Machine-learning estimates for known or invented materials (not first-principles results).

Calculations on La6BeGe2Se14 in P3 with ML-r2SCAN+rVV10 yield an effective mass of holes of 1.00 m_e.

Calculations on C5H9LaN2O8 in C2221 with ML-r2SCAN+rVV10 yield an effective mass of holes of 6.0 m_e.

Calculations on Rb2Cd2O3 in P21/c with ML-r2SCAN yield an effective mass of holes of 2.00 m_e.

Calculations on BaLa6Hf7O24 in P21/m with ML-r2SCAN yield an effective mass of holes of 4.4 m_e.

With ML-r2SCAN, we obtain for Rb2LaIO6 in Fm-3m an effective mass of holes of 3.10 m_e.

Calculations on Cs2MgS2 in R3 with ML-r2SCAN+rVV10 yield an effective mass of holes of 5.0 m_e.

With ML-r2SCAN, we obtain for Rb2LiScF6 in Fm-3m an effective mass of holes of 6.0 m_e.

With ML-r2SCAN+rVV10, we obtain for Ba3AsBr3 in R-3 an effective mass of holes of 6.9 m_e.

Calculations on NdCr19O48 in P1 with ML-r2SCAN+U yield an effective mass of holes of 29.5 m_e.

Calculations on SrSn2PbSe4 in R-3m with ML-r2SCAN yield an effective mass of holes of 0.193 m_e.

With ML-r2SCAN, we obtain for Mg5Ga6O14 in P-42m an effective mass of holes of 4.3 m_e.

With ML-r2SCAN+U, we obtain for PbCrSbO6 in P-31c an effective mass of holes of 6.3 m_e.

With ML-r2SCAN+rVV10, we obtain for KNaS2 in P-62m an effective mass of holes of 1.92 m_e.

Calculations on Hg(PF6)I in P1 with ML-r2SCAN+rVV10 yield an effective mass of holes of 3.7 m_e.

With ML-r2SCAN, we obtain for NiYGa3O7 in Cmm2 an effective mass of holes of 6.2 m_e.

With ML-r2SCAN, we obtain for hexagonal CaAl2O4 an effective mass of holes of 6.3 m_e.

With ML-r2SCAN, we obtain for Ba7Sr14Ca6O27 in P2/m an effective mass of holes of 1.78 m_e.

With ML-r2SCAN, we obtain for CuMg14HgO16 in P4/mmm an effective mass of holes of 2.07 m_e.

With ML-r2SCAN, we obtain for Sr4Pb3Cu2S8 in Cm an effective mass of holes of 0.96 m_e.

Calculations on CsEuAs4O12 in P21/c with ML-r2SCAN yield an effective mass of holes of 23.6 m_e.

With ML-r2SCAN+rVV10, we obtain for C17H10PNS4 in P21 an effective mass of holes of 7.1 m_e.

Calculations on C18H14Se4O6Mg in P-1 with ML-r2SCAN+rVV10 yield an effective mass of holes of 4.8 m_e.

With ML-r2SCAN, we obtain for Al2SiTe in C2/m an effective mass of holes of 0.52 m_e.

With ML-r2SCAN+rVV10, we obtain for C6H14MgAs8O14 in P-1 an effective mass of holes of 6.3 m_e.